Approximate values: calculated results with some random noise added.

Within the approximate r2SCAN approximation, the (+1/0) CTL above the VBM for a vacancy–O defect pair (V_C–O_C) in 4H-silicon carbide takes the value 1.0 eV.
For a vacancy of Cu next to a vacancy of O in Cu2O (Pn-3m), the (0/-1) CTL above the VBM at the approximate HSE06 level of theory is about 0.61 eV.
The approximate HSE06 result for the (-1/-2) CTL above the VBM of As on Si's site next to a vacancy of Si in 4H-SiC (P63mc) (remark: As_Si–v_Si can rearrange into a lower defect) is 2.24 eV.
[approximate PBE0] The (-1/-2) CTL above the VBM for a vacancy–vacancy defect pair (V_O–V_Ge) in tetragonal germanium dioxide (remark: v_Ge–v_O can rearrange into a lower defect) is 1.91 eV.
Evaluating the (+5/+3) CTL above the VBM for a N–Mg defect pair (N_O–Mg_Hf) in monoclinic hafnium oxide (remark: the host may rearrange around Mg_Hf–N_O(+5); Mg_Hf–N_O(+5) may not be converged; Mg_Hf–N_O(+3) has rearranged away from the named sites) with approximate HSE06 gives about -0.01 eV.
